Estimates for ideal, clean interfaces

InSe (0001) (R3m)/Sr3P2O8 (0001) (R-3m) interface by ML-estimated r2SCAN+rVV10 -> work of separation 0.25 J/m²
MgV2O6 (001) (C2/m)/ZrS2 (0001) (P-3m1) interface by ML-estimated r2SCAN+rVV10 -> work of separation 0.27 J/m²
Ba (110)/GaN (11−20) by ML-estimated r2SCAN+rVV10 (remark: this method failed its lab check) -> work of separation 1.48 J/m²
Re (0001) (P63/mmc)/IrSi (011) (Pnma) interface by ML-estimated r2SCAN+rVV10 -> work of separation 3.94 J/m²
VB (010) (Cmcm)/PrPt2 (100) (Fd-3m) interface by ML-estimated r2SCAN+rVV10 -> work of separation 3.87 J/m²
MgBr2 (0001) (P-3m1)/InGaO3 (0001) (P63/mmc) interface by ML-estimated r2SCAN+rVV10 -> work of separation 0.22 J/m²
Sc2C (0001) (P-3m1)/Ni2Si (001) (Pnma) interface by ML-estimated r2SCAN+rVV10 -> work of separation 3.68 J/m²
BaSnO3 (110) (Pm-3m)/NaInSe2 (01-12) (R-3m) interface by ML-estimated r2SCAN+rVV10 -> work of separation 0.71 J/m²